formula & symmetry & system & theory & remark & result \\
\hline
Li$_{14}$MgF$_{16}$ & I4/mmm & - & ML-r²SCAN & - & predicted band gap 7.7 eV \\
TiMo(1 1 0) surface & Cmmm & - & ML-r²SCAN & - & surface energy 2.5 J/m^2 \\
film of pyrochlore Ca$_{2}$Ta$_{2}$O$_{7}$(100) on rhombohedral Ga$_{2}$O$_{3}$(01$\bar{1}$2) & - & - & ML-r2SCAN+rVV10 & this method failed a lab check & separation work 1.6 J/m^2 \\
matlockite-type PbBrF(001)/rhombohedral SrCN$_{2}$(11$\bar{2}$0) & - & - & ML-r2SCAN+rVV10 with HSE06 band edges & - & E$_{v}$(PbBrF) - E$_{v}$(SrCN$_{2}$) -2.3 eV \\
Ti$_{2}$Ge$_{2}$Nb$_{2}$N$_{3}$(0001) surface & P$\bar{3}$m1 & - & ML-r²SCAN & - & electron work function 5.5 eV \\
orthorhombic CaPdSe4 & No. 63 & - & ML-r²SCAN & - & shear modulus of elasticity 15 GPa \\
two-layer Pb$_{3}$As$_{2}$Te$_{6}$ & - & - & ML-r2SCAN+rVV10 & this method failed a lab check & interfacial work of separation 0.35 J/m^2 \\
SrHfO$_{3}$–AgNbO$_{3}$ heterointerface, coherently strained to (001)-oriented LaAl$_{0.75}$Lu$_{0.25}$O$_{3}$ & - & - & an ML model of a dielectric-dependent hybrid with spin–orbit coupling & this method failed a lab check & E$_{c}$(AgNbO$_{3}$) - E$_{c}$(SrHfO$_{3}$) -2.9 eV \\
La$_{7}$SmO$_{12}$ & P$\bar{3}$m1 & at 300 kelvin & ML-r²SCAN & - & κ$_{lat}$ without phonon-isotope scattering 5 W/(m K) \\
KLi$_{2}$Al$_{3}$As$_{2}$Te$_{2}$Br$_{2}$ & P$\bar{4}$m2 & - & ML-r2SCAN+rVV10 & - & predicted band gap 2.0 eV \\
In$_{x}$Ga$_{1-x}$P (x = 0.3125)–Al$_{x}$In$_{1-x}$Sb (x = 0.0625) heterointerface, coherently strained to (001)-oriented GaAs & - & - & ML-HSE06 with spin–orbit coupling & this method failed a lab check & E$_{v}$(In$_{0.3125}$Ga$_{0.6875}$P) - E$_{v}$(Al$_{0.0625}$In$_{0.9375}$Sb) -1.7 eV \\
amorphous Ge47Sb30Se14Te9 & - & - & ML-r2SCAN+rVV10 & a learned potential made the glass & energy of formation ΔE$_{f}$ 0.1 eV atom⁻¹ \\
amorphous Si42Al31Sc27 oxide & - & - & ML-r²SCAN & a learned potential made the glass & per-atom formation energy -3.2 eV atom⁻¹ \\
Ga$_{4}$TiO$_{8}$ & C2/m & S interstitial ($\mathrm{S_{i}}$) & an ML model of the study of a defect (r2SCAN, against HSE06's band edges) & further charges may be stable & defect formation enthalpy at mid-gap E$_{F}$ under the growth conditions most favourable to the defect 1.2 eV \\
Zr4FeGa & P4/mcc & (112) surface & ML-r²SCAN & - & surface energy 1.8 J/m^2 \\
Cu3Au(111) on NaCl(001) (rock salt structure) & - & - & ML-r2SCAN+rVV10 with HSE06 band edges & - & E$_{c}$ − E$_{F}$ at the interface 3.2 eV \\
film of orthorhombic AuSn$_{4}$(001) on trigonal SrMg$_{2}$Sb$_{2}$(10$\bar{1}$1), coincidence cell 4 & - & - & ML-r2SCAN+rVV10 & this method failed a lab check & separation work 0.7 J/m^2 \\
amorphous Ba$_{29.9}$Si$_{13.4}$O$_{56.7}$ & - & - & ML-r2SCAN with HSE06's shift & a learned potential made the glass; this method failed a lab check & predicted optical band gap (Tauc) 4.8 eV \\
amorphous GaSiTeS (atomic ratio Ga:Si:Te:S = 8:16:18:58) & - & - & ML-r2SCAN+D3 & a learned potential made the glass & per-atom formation energy -0.4 eV atom⁻¹ \\
TaTc on amorphous Al2O3 with 4.5 O/nm² between them & - & - & ML-r²SCAN & a learned potential made the glass & ideal work of separation with unrelaxed surfaces 2.5 J/m^2 \\
Sc$_{5}$Sn$_{6}$(0 1 0) surface & Cmmm & - & ML-r²SCAN & - & electron work function 3.6 eV \\
amorphous Sn$_{20.8}$In$_{12.8}$Pb$_{2.9}$O$_{63.6}$ & - & - & ML-r2SCAN+rVV10 & a learned potential made the glass & density 6.8 g/cm³ \\
Sc3Sb3AsO10 & P-1 & - & ML-r2SCANh & without LO-TO splitting & maximum zone-center phonon frequency (no LO-TO splitting) 778 cm^-1 \\
In$_{0.5}$Al$_{0.5}$As$_{0.5}$P$_{0.5}$–InAs$_{1-x}$P$_{x}$ (x = 0.875) heterointerface, coherently strained to (001)-oriented InP & - & - & ML-HSE06 with spin–orbit coupling & this method failed a lab check & E$_{v}$(In$_{0.5}$Al$_{0.5}$As$_{0.5}$P$_{0.5}$) - E$_{v}$(InAs$_{0.125}$P$_{0.875}$) 0.0 eV \\
trigonal CaMg$_{2}$As$_{2}$(0001)/hexagonal GaN(11$\bar{2}$0) & - & - & ML-r2SCAN+rVV10 with HSE06 band edges & - & E$_{v}$(CaMg$_{2}$As$_{2}$) - E$_{v}$(GaN) 1.2 eV \\
Na$_{2}$Zn$_{7}$Si$_{2}$Se$_{7}$O$_{33}$(1 5 0) surface & C222$_{1}$ & - & ML-r²SCAN & - & ionisation energy 7.4 eV \\
benitoite-type KMgP$_{3}$O$_{9}$ & - & substitutional Cl impurity at the O site ($\mathrm{Cl_{O}}$) & ML-r2SCAN with HSE06 band edges & further charges may be stable & transition level ε(1+/0) measured from the VBM 4.0 eV \\
amorphous Ge19As16Se36Te29 & - & - & ML-HSE & a learned potential made the glass & predicted bandgap energy with band tails omitted 1.7 eV \\
In$_{0.6875}$Al$_{0.3125}$As$_{0.5}$P$_{0.5}$–InAs$_{1-x}$Sb$_{x}$ (x = 0.0625) heterointerface, coherently strained to (110)-oriented InAs & - & - & ML-HSE06 with spin–orbit coupling & this method failed a lab check & E$_{c}$(InAs$_{0.9375}$Sb$_{0.0625}$) - E$_{c}$(In$_{0.6875}$Al$_{0.3125}$As$_{0.5}$P$_{0.5}$) -0.4 eV \\
TaCo2Ir & I-4m2 & - & ML-r²SCAN & - & K$_{0}$ 248 GPa \\
a-SiO$_{2}$–crystalline MoAlN$_{2}$ interface & - & - & ML-r²SCAN & a learned potential made the glass; this method failed a lab check & effective metal work function 3.4 eV \\
SrO & P4/nmm & (001) surface & ML-r2SCAN+rVV10 & - & ionisation energy 3.7 eV \\